Every entry in this file is a machine-learned estimate of what the listed functional would return, not a calculated or measured result. Some random noise has been added.

For a complex of fluorine at a site normally held by S and an adsorbed fluorine atom at nearest-neighbour separation in monolayer MoS$_{2}$, we find the ML-estimated HSE06 hybrid DFT binding energy (drop in energy from two distant neutral defects to one neutral pair) to be 2.1 eV.
The ML-estimated r2SCAN meta-GGA value of the interfacial work of separation (both surfaces relaxed, impurity retained by the one that binds it more strongly) for La$_{2}$SiO$_{5}$(100) (X1 oxyorthosilicate structure) covered first with 7.6e14 fluorine atoms per square centimetre and then with Pb(111) (remark: not checked against measurements) is 0.9 J/m².
Next is the Pdᵢ–Oᵢ center in cubic zinc monosulfide, where ML-estimated HSE06 hybrid DFT puts the complex binding energy (positive = bound) for neutral pair from neutral constituents at about 2.5 eV.
Result for the (H_{P}–Au_{i}) defect complex in zinc-blende indium phosphide (F-43m), ML-estimated HSE06 hybrid DFT level, binding energy (positive if they attract) (between neutral defects): 1.9 eV.
The ML-estimated r2SCAN meta-GGA prediction for the interfacial dopant segregation energy of the HfGe (FeB type)/Si(110) interface with one tin atom in place of a host Si atom (remark: an idealized interface) is -0.3 eV.
Question: For substitutional bismuth on the Si site at the junction of a-Ti$_{0.6}$Zn$_{0.4}$O$_{1.6}$ and SiGe(100) (remark: an idealized interface; a learned potential made the glass), what is the interfacial segregation energy in ML-estimated r2SCAN meta-GGA? Answer: -0.5 eV.
Estimated relaxed separation work (lower of the values for leaving the impurity on the film or on the substrate) for the interface between Pd(111) and CaO(110) (rock salt structure) containing 11.6 atoms of sulfur per square nanometre (remark: this method failed a lab check: a work of adhesion's change between two substrates) (ML-estimated r²SCAN+rVV10): 1.2 J/m².
System: an overlayer of Ag(111) on Ca-terminated CaSnO$_{3}$(010) (orthorhombic perovskite structure) with 2/3 ML of boron at the buried interface (remark: not checked against measurements); functional: ML-estimated r2SCAN meta-GGA; impurity-modified work of separation: 0.9 J/m².
In the case of Co_i–Zr_i in 2H-MoS2 (P63/mmc), the binding energy (positive if they attract) (between neutral defects) from ML-estimated HSE06 hybrid DFT is 1.17 eV.
The ML-estimated r²SCAN+rVV10 number for the relaxed separation energy per unit area of WC-terminated W$_{2}$C(110) (ζ-Fe2N structure) coated with Pd(111), with sulfur at a coverage of 1/2 ML at the boundary (remark: this method has passed no lab check, and failed one on pairs that react) is 2.1 J/m².
ML-estimated r2SCAN meta-GGA segregation energy (final minus initial energy as the dopant leaves the semiconductor interior for the best interface site) for a single copper interstitial at the interface that Si(110) forms with La (remark: an idealized interface): -1.8 eV.
Here the binding energy of the complex for neutral defects (positive means attraction) for interstitial Hf next to interstitial Pt in alpha-quartz GeO2 (P3121) is given by ML-estimated HSE06 hybrid DFT as 1.59 eV.
Checked the ML-estimated HSE06 hybrid DFT binding energy (positive if they attract) (between neutral defects) for Pt on Ca's site next to interstitial Nb in CaF2 (Fm-3m) and got about 5.1 eV.
Property: work of separation after relaxation; system: the Mo(110)-on-Mo-terminated Mo$_{2}$B(001) (CuAl2 structure) interface carrying 1.1e15 atoms/cm² of magnesium (remark: this method has passed no lab check, and failed one on pairs that react); ML-estimated r²SCAN+rVV10 value: about 3.1 J/m².
